Estimated by a model fitted to DFT

crystal  system  theory  migration barrier [eV]
polar orthorhombic hafnium(IV) oxide  indium–vacancy pair moving on the hafnium sublattice, net charge -5  ML-predicted DFT (r2SCAN)  2.36